Machine-learning estimates, not calculations

InS(100) (Pnnm) deposited on NdPdBi(110) (F-43m)
functional: ML-r2SCAN+rVV10
interfacial work of separation: 0.91 J/m²